Estimated by a model fitted to DFT

{"compound": "MoP2(111) on Be(0001)", "method": "estimated r²SCAN+rVV10", "work of separation [J/m2]": 2.51}
{"compound": "Ni3B(001) on HgCdO2(100)", "method": "estimated r²SCAN+rVV10", "remark": "this method failed a lab check: work of separation", "work of separation [J/m2]": 1.94}
{"compound": "Pm-3m Cu3Au(111) on P-6m2 ZrTe(10-10)", "method": "estimated r²SCAN+rVV10", "work of separation [J/m2]": 1.06}
{"compound": "ScSi(010) on hexagonal ZnS(10-10)", "method": "estimated r²SCAN+rVV10", "remark": "this method failed a lab check: work of separation", "work of separation [J/m2]": 1.5}
{"compound": "Pd3B(110) on CaGa4O7(20-1)", "method": "estimated r²SCAN+rVV10", "remark": "this method failed a lab check: work of separation", "work of separation [J/m2]": 1.29}
{"compound": "P63/mmc Re(10-10) on Fm-3m Pb(111)", "method": "estimated r²SCAN+rVV10", "work of separation [J/m2]": 2.53}
{"compound": "Fm-3m NiSi2(111) on P63/mmc Os(0001)", "method": "estimated r²SCAN+rVV10", "work of separation [J/m2]": 3.95}
{"compound": "Cmcm CrB(010) on P63/mmc Al5C3N(0001)", "method": "estimated r²SCAN+rVV10", "remark": "this method failed a lab check: work of separation", "work of separation [J/m2]": 3.08}
{"compound": "FeNi3(110) on BaO(100)", "method": "estimated r²SCAN+rVV10", "remark": "this method failed a lab check: work of separation", "work of separation [J/m2]": 1.17}
{"compound": "NdTe(100) on LiGa(110)", "method": "estimated r²SCAN+rVV10", "work of separation [J/m2]": 0.94}
{"compound": "Au(111) on TiAl-ended Ti3AlC(001)", "method": "estimated r²SCAN+rVV10", "remark": "this method has passed no lab check, and failed one on pairs that react", "work of separation [J/m2]": 3.02}
{"compound": "Au(001) on HfN(110)", "method": "estimated r²SCAN+rVV10", "remark": "this method has passed no lab check, and failed one on pairs that react", "work of separation [J/m2]": 3.05}
{"compound": "LaCu2(10-11) on LaScO3(001)", "method": "estimated r²SCAN+rVV10", "remark": "this method failed a lab check: work of separation", "work of separation [J/m2]": 1.41}
{"compound": "Zr3Al3C5(0001) on InAs(111)A", "method": "estimated r²SCAN+rVV10", "remark": "this method failed a lab check: work of separation", "work of separation [J/m2]": 1.59}
{"compound": "NdPt2(110) on BaAu2P4(001)", "method": "estimated r²SCAN+rVV10", "remark": "this method failed a lab check: work of separation", "work of separation [J/m2]": 2.34}
{"compound": "ZrH2(101) on Ta3N5(001)", "method": "estimated r²SCAN+rVV10", "remark": "this method failed a lab check: work of separation", "work of separation [J/m2]": 1.78}